Estimates, from a fitted model

For each compound: ML-estimated bulk modulus [gigapascals]; ML-estimated melting point [K]; ML-estimated Debye temperature [kelvins]; ML-estimated energy of formation [eV per atom]; ML-estimated mean atomic volume [Å^3]
Sm2Te1.2O1.8: 78 2200 253 -3.05 21.2
H7Fe6: 151 1000 594 -0.01 6.82
Al0.4Co0.6O2H: 155 1400 706 -1.78 7.76
Mg4As2O7: 89 1500 512 -2.46 12.12
CrAsO: 72 1400 347 -1.24 14.28
P2S7Ti: 12.4 740 215 -0.64 24.5
NiCa2: 31.2 870 244 -0.11 28.5
RbCa2Ni2F9: 65 1400 413 -3.21 13.84
Mn2AlC: 137 1600 589 -0.20 11.31
TiSiS4: 31.0 1200 313 -1.12 21.2
diphosphorus trisulfide: 13.7 580 226 -0.25 23.1
RbCl0.01F0.99: 28.0 1100 229 -2.88 22.7
YGe2 (Cmcm): 76 1400 305 -0.67 20.7
Cu5NiS8: 83 980 310 -0.27 16.70
TiIO: 34.8 1500 222 -2.19 21.5
Ba2Mn3Te6O18 (P2_1/c): 44.1 1200 268 -1.76 15.92
FePb3Pd: 69 800 146 -0.07 21.8
Ti3Al1.08Ga0.02C1.8 (P6_3/mmc): 158 2300 737 -0.82 13.01
La4Hg2Ru5: 98 1300 186 -0.25 21.8
Al0.72B0.08Co6.32W0.88 (Pm-3m): 212 1500 453 -0.09 11.52
Na0.15K0.85N3: 19.0 620 304 0.00 16.32
B0.29Zr0.71F3.4: 45.9 870 339 -3.74 13.97
Ir0.39Ru0.61 (Fm-3m): 323 2500 474 -0.01 13.76
SrAs2: 41.6 1300 243 -0.82 25.9
K3Sn3Bi2Br15: 13.1 600 119 -1.08 34.8
Ba3Ca2Ni4As6: 55 1500 245 -0.90 23.2
Cu2GeC: 114 970 328 0.32 12.93
sodium iron(III) sulfate: 44.7 940 436 -1.73 12.43
K3Ho3FeB2O10: 101 1600 387 -2.93 13.72
Be10P6O25: 85 1400 725 -2.89 10.38
K2SiAs2 (P2_1/c): 21.8 1000 202 -0.55 29.4
Ba5SnS6: 44.9 1700 232 -2.05 30.5